formula  theory  remark  work of separation [J/m²]
F-43m ZnS(110)/I4_1md NbP(101)  ML-r2SCAN+rVV10  this method failed a lab check  1.34
Fm-3m Au(111)/P2_1 Te2O5(001)  ML-r2SCAN+rVV10  this method failed a lab check  0.54
I4_1/amd YSi2(101)/Cmcm AgSn(001)  ML-r2SCAN+rVV10  this method failed a lab check  1.58
R-3m MgB9N(0001)/Cm B4C(010)  ML-r2SCAN+rVV10  this method failed a lab check  3.96
Ama2 Sr2GeSe4(100) on P42/nmc HgI2(001)  ML-r2SCAN+rVV10  this method failed a lab check  0.31
P2_1/c Ag2SiS3(10-1)/I-43d Sc4C3(100)  ML-r2SCAN+rVV10  this method failed a lab check  2.05
Fm-3m Pt(100)/Fm-3m CsF(100)  ML-r2SCAN+rVV10  this method failed a lab check  0.50
P4/mbm YB4(001)/Fm-3m K2Pt(111)  ML-r2SCAN+rVV10  this method failed a lab check  1.83
Fd-3m C(100)/Cmc2_1 Y3GaO6(110)  ML-r2SCAN+rVV10  this method failed a lab check  1.80
R-3m GaGeTe(0001)/Pca2_1 HfO2(110)  ML-r2SCAN+rVV10  this method failed a lab check  0.45
Cmcm YSi(111) on C2/m Y2Si2O7(010)  ML-r2SCAN+rVV10  this method failed a lab check  1.27
Pmmn Cu3Sn(001)/P3m1 CuScS2(11-20)  ML-r2SCAN+rVV10  this method failed a lab check  0.92
Fm-3m ThO2(111) on Pnma CaSc2O4(001)  ML-r2SCAN+rVV10  this method failed a lab check  1.65
P6_3mc MoN(10-10)/Pm-3m BaSnO3(100)  ML-r2SCAN+rVV10  this method failed a lab check  2.48
Fm-3m NdTe(100)/Pm-3m YZn(100)  ML-r2SCAN+rVV10  this method failed a lab check  1.48
I4/mcm TiSb2(112) on Pnma YF3(010)  ML-r2SCAN+rVV10  this method failed a lab check  0.49
P63mc MoN(10-10) on P63mc AlN(10-10)  ML-r2SCAN+rVV10  this method failed a lab check  2.82
Pm-3m Ni3Si(111)/Im-3m W(110)  ML-r2SCAN+rVV10  this method failed a lab check  5.28
I4_1/amd ThCl4(001)/I-42d CuInS2(101), coincidence cell 2  ML-r2SCAN+rVV10  this method failed a lab check  0.39
R-3m YOF(0001) on P-31m Li2HfF6(20-21)  ML-r2SCAN+rVV10  this method failed a lab check  0.72
Pm-3m ScRh3(100) on Fm-3m HfN(100)  ML-r2SCAN+rVV10  this method failed a lab check  4.00
Cmcm NiB(110)/R-3m CaCN2(01-12)  ML-r2SCAN+rVV10  this method failed a lab check  1.05
I4/mmm In(101)/Pnma Ca2Sn(100)  ML-r2SCAN+rVV10  this method failed a lab check  1.17
P4/nmm BiOI(001) on F-43m AlP(110), fit 2  ML-r2SCAN+rVV10  this method failed a lab check  0.19
P2_1/m HfSe3(10-1)/I4_1/a AgTcO4(112)  ML-r2SCAN+rVV10  this method failed a lab check  0.55
P6_3/mcm Zr5Si3(10-10)/P31c Si3N4(10-10)  ML-r2SCAN+rVV10  this method failed a lab check  3.64
P6_3/mmc Tc(10-10)/I4/mcm Nb5Si3(101)  ML-r2SCAN+rVV10  this method failed a lab check  4.97
P-6m2 WN(10-10)/P2_1/c CaTiSiO5(100)  ML-r2SCAN+rVV10  this method failed a lab check  0.95
Fd-3m MgSc2S4(110) on P42/mnm TiO2(101)  ML-r2SCAN+rVV10  this method failed a lab check  0.89
Fm-3m TiN(100)/P4/nmm Ta2Se(001)  ML-r2SCAN+rVV10  this method failed a lab check  0.69
Fm-3m BaF2(110)/P-4m2 CdZnTe2(112) [zincblende (110)]  ML-r2SCAN+rVV10  this method failed a lab check  0.42
I4_1md NbP(001)/C2/m As2Te3(001)  ML-r2SCAN+rVV10  this method failed a lab check  2.98